At the ML-HSE06 + spin-orbit coupling level, In0.3125Ga0.6875As0.9375P0.0625/GaAs0.375P0.625 on GaAs(001) (remark: this method failed a lab check) shows a conduction band offset ΔE_c (positive if lower in the first layer) of 0.47 eV.
At the ML-HSE06 level, a Fe self-interstitial (Feᵢ) in AlGa₂Fe [P2/m] (remark: further charges may be stable) shows an ε(+/0) − E_v of 0.66 eV.